Machine-learning estimates, not calculations

[ML-predicted HSE06] o-HfO2 (Pca21), C on Hf's site next to Cd on Hf's site (remark: shallow levels aren't counted): transition level above valence band (-2/-4) = 4.6 eV
[estimated HSE06] wurtzite AlN (P63mc), As-on-Al substitution immediately neighbouring an interstitial Be atom (remark: shallow levels aren't counted): (0/-2) level measured from the valence band maximum = 5.03 eV
[surrogate HSE06] wurtzite GaN (P63mc), complex of an extra, interstitial H atom and a Ni interstitial (remark: shallow levels aren't counted): ε(+3/+2) − E_V = 0.28 eV
[ML-HSE06] 3C-SiC, nearest-neighbour configuration of one Mn atom in an interstitial position and Cl substituting for C (remark: shallow levels aren't counted): +2/+1 level, VBM-referenced = 1.61 eV
[ML-HSE06 hybrid DFT] Si-I, complex formed by sodium at an interstitial site and vanadium at an interstitial site (remark: shallow levels aren't counted): ε(+2/+1) − E_v = 0.57 eV
[ML-predicted HSE06] BN (F-43m), C_i defect with the Mg-on-B substitution as its nearest neighbour (remark: shallow levels aren't counted): (-2/-3) level measured from the valence band maximum = 5.27 eV
[estimated HSE06] θ-Al2O3, complex of Cl in place of one O atom and a Li interstitial (remark: shallow levels aren't counted): transition level above valence band (+2/0) = 5.42 eV
[estimated HSE06] rhombohedral LAO, vacant Al site neighboring a vanadium interstitial (remark: shallow levels aren't counted): (-1/-2) defect level above the top of the valence band = 4.2 eV
[surrogate HSE06] monoclinic ZrO2 (P21/c), complex of one Be atom in an interstitial position and one Mg atom in place of a host Zr atom at nearest-neighbour separation (remark: shallow levels aren't counted): thermodynamic +2/0 level above the valence band = 0.81 eV
[ML-HSE06] crystalline InGaZnO4, with Ga and Zn ordered in rows, Ga vacancy directly beside P substituting for O (remark: shallow levels aren't counted): +4/+2 thermodynamic level (from VBM) = 1.53 eV
[ML-estimated HSE06] rutile GeO2, C_O substitution next to a Li_i interstitial (remark: shallow levels aren't counted): ε(+5/+3) − E_V = 1.05 eV
[ML-estimated HSE06] Hf0.5Zr0.5O2 in hafnia's polar orthorhombic form, with Hf and Zr in alternate (001) planes, P_O-Sc_Hf complex (remark: shallow levels aren't counted): +2/0 level relative to the VBM = 2.77 eV
[estimated HSE06] α-quartz SiO2, Mg on Si's site next to interstitial Na (remark: shallow levels aren't counted): transition level above valence band (0/-1) = 2.1 eV
[ML-HSE06] beta-Ga2O3, La on the Ga sublattice in the first coordination shell of an interstitial Li atom (remark: shallow levels aren't counted): thermodynamic charge transition level (+2/+1) from the valence band = 0.34 eV
[estimated HSE06] bulk 2H-MoS2, one Li atom in an interstitial position immediately neighbouring a single S vacancy (remark: shallow levels aren't counted): ε(0/-1) − E_V = 0.86 eV
[ML-HSE06] cubic Y2O3 (Ia-3), Be_Y-Ge_Y complex (remark: shallow levels aren't counted): position of the -2/-3 level above the VBM = 5.37 eV
[ML-predicted HSE06] germanium, Si substituting for Ge next to Cl substituting for Ge (remark: shallow levels aren't counted): transition level above valence band (+1/0) = 0.54 eV
[ML-predicted HSE06] fluorite CeO2, Ge on Ce's site next to Si on Ce's site (remark: shallow levels aren't counted): ε(0/-2) referenced to the valence band edge = 3.07 eV
[estimated HSE06] C (Fd-3m), Co_i defect paired with a single Te atom replacing C at nearest-neighbour distance (remark: shallow levels aren't counted): position of the +1/0 level above the VBM = 3.6 eV
[estimated HSE06] β-Si3N4, complex of a missing Si atom and a Cr atom at an interstitial site (remark: shallow levels aren't counted): -1/-2 level relative to the VBM = 2.54 eV
[ML-predicted HSE06] rutile TiO2, Mn_i defect with the Nb-on-Ti substitution as its nearest neighbour (remark: shallow levels aren't counted): transition level above valence band (+5/+4) = 1.06 eV
[ML-estimated HSE06] zinc-blende GaAs, In on Ga's site next to Li on Ga's site (remark: shallow levels aren't counted): -1/-2 thermodynamic level (from VBM) = 0.33 eV
[ML-HSE06] cuprite (Cu2O), C on Cu's site next to C on Cu's site (remark: shallow levels aren't counted): (+2/0) level measured from the valence band maximum = 0.7 eV
[ML-HSE06] bixbyite Sc2O3, nearest-neighbor pair of a potassium atom at an interstitial site and an extra, interstitial cobalt atom (remark: shallow levels aren't counted): transition level above valence band (+4/+3) = 0.9 eV
[surrogate HSE06] bixbyite In2O3, P on In's site next to interstitial Na (remark: shallow levels aren't counted): transition level above valence band (+2/+1) = 2.09 eV
[estimated HSE06] wurtzite BeO (P63mc), single As atom replacing Be directly beside one B atom in place of a host Be atom (remark: shallow levels aren't counted): ε(+3/+2) above the valence band maximum = 1.83 eV
[ML-HSE06] hafnon, HfSiO4, Al substituting for Hf next to Sc substituting for Hf (remark: shallow levels aren't counted): 0/-1 level relative to the VBM = 1.06 eV
[ML-predicted HSE06] wurtzite ZnO, nearest-neighbor pair of substitutional P on the O sublattice and Li in place of one Zn atom (remark: shallow levels aren't counted): thermodynamic charge transition level (0/-1) from the valence band = 1.7 eV